Estimates, from a fitted model

Columns: ML-estimated energy gap [eV]; ML-estimated T_m [K]; ML-estimated enthalpy of formation ΔH_f [eV/atom]; ML-estimated incompressibility [GPa]; ML-estimated Debye temperature [kelvin]
Bi1.9Sb0.1O3 (I23, #197) = 2.97 1138 -1.25 58 231
Cu1.92Zn0.98Ge0.18Si0.85Se3.4S0.6 = 2.05 1227 -0.52 75 279
Li0.45Na0.55AsSe2 = 1.58 683 -0.62 23.1 198
AgYbSO = 2.15 1579 -1.97 91 243
As3Sr5FO9 = 3.87 1471 -2.66 60 322
Mg0.99Cr0.01Se = 4.22 1822 -1.51 64 363
Zn3Cr11Cu6Te4S24 = 0.92 1319 -0.74 79 316
K2AgSb3Se6 = 1.39 799 -0.55 22.9 161
Cd0.87Zn0.13O = 2.57 1494 -1.38 149 347
FeNi0.94Co0.06Mo3O8 = 1.15 1500 -1.84 158 443
Ba5In4Se4S7 = 2.51 1316 -1.62 40.3 200
NdY0.75B0.25O3 = 5.30 2204 -3.74 149 440
CaOBr0.16I0.84 = 3.95 1316 -2.42 30.8 209
CuPSe6 = 1.77 609 -0.11 21.4 175
Li0.5GeMg0.0875Pb1.6625S4 = 2.06 1011 -0.62 35.0 206
KSnAsO5 = 3.95 1467 -1.88 66 381
CsLaCdSe3 (Cmcm) = 2.73 1364 -1.59 21.6 155
LaYGa4S9 = 2.58 1346 -1.44 61 303
Ga0.94B0.06N = 3.41 2069 -0.73 209 643
KLaSi0.8Ge0.2Te4 = 1.58 1114 -1.02 19.1 145
K2Re4Se4O19 = 3.03 746 -1.43 25.4 219
AlN0.4As0.6 = 1.61 1853 -0.83 110 476
Sb4(TeS)3 = 0.74 835 -0.21 32.9 180
RbAlSnS4 = 3.00 1073 -1.11 18.8 204